- C8H6S2 (10-1) surface (P2_1/c, #14): ML-r²SCAN+rVV10 surface energy per unit area 0.12 J m⁻²
- In0.8125Ga0.1875As0.5625P0.4375/CdTe0.0625S0.9375 interface, strained to InP (001): ML-HSE06+SOC (remark: this method failed a lab check) ΔE_c (CdS0.9375Te0.0625 relative to In0.8125Ga0.1875As0.5625P0.4375) 0.02 eV
- LaSb2 (P2_1/c, #14), Ga_Sb defect, at the allowed chemical potentials that minimize its formation energy: ML-r²SCAN+rVV10 with HSE06 band edges (remark: further charges may be stable) E_form (E_F at midgap) 1.04 eV
- a-Te42Sr38Se20: ML-r²SCAN+rVV10 (remark: a learned potential made the glass) density (d) 4.99 g/cc
- K4O13Si3SnSr4 (Ama2, #40): ML-r2SCAN ΔE_f -2.79 eV/atom
- GeNa2Te3 (110) surface (Cmc2_1, #36), from the bulk band edges: ML-HSE06 ionization potential 5.33 eV
- Sc6MgRh5 (Immm): ML-r2SCAN estimated band gap 0.00 eV
- bilayer CrSe2: ML-r²SCAN+rVV10 (remark: this method failed a lab check) ideal work of separation 0.441 J m⁻²
- KMgF3(110) (cubic perovskite structure)/TiAl(101) interface: ML-r²SCAN+rVV10 with HSE06 band edges n-type SBH 2.70 eV
- Ba3ZnBeTe5 (P1): ML-r²SCAN+rVV10 rigidity modulus 16.7 GPa
- Sc3Hf–a-HfO2 interface: ML-r2SCAN (remark: a learned potential made the glass; this method failed a lab check) effective work function 3.37 eV
- Ag6CaCd2Ge3S4Se8 (P-1, #2): ML-r²SCAN and r²SCAN+rVV10 static dielectric constant ε_0 12.2